Q: What does ML-r2SCAN meta-GGA give for Ti4C3Bi (R-3m, rhombohedral)?
A: The bulk modulus is 165 GPa.

Q: What does ML-r²SCAN+rVV10 with HSE06 band edges give for Pna2_1 ZnGeN2(010) grown on Pm-3m KHgF3(110)?
A: The band offset VBM(ZnGeN2) − VBM(KHgF3) is 0.47 eV.

Q: What does ML-r²SCAN with HSE06 band edges give for ZrNi3 on Si(001) (remark: this method failed a lab check)?
A: The Schottky barrier height for electrons is 0.40 eV.

Q: What does ML-r2SCAN meta-GGA give for the (110) face of NbFe2Ge (Fm-3m, cubic)?
A: The surface energy γ is 1.87 J/m^2.